## lanthanum indate/SrxPb1−xSnO3 (x = 0.5) interface (substrate: KTaO3(001))
an ML model of a dielectric-dependent hybrid + SOC results
remark: this method failed a lab check
hole barrier from the first layer into the second: -0.2 eV

## β-Al0.75In0.5Ga0.75O3/β-(AlxGa1−x)2O3 (x = 0.75) interface (substrate: β-AlGaO3(001))
an ML model of a dielectric-dependent hybrid + SOC results
remark: this method failed a lab check
hole barrier from the first layer into the second: 0.5 eV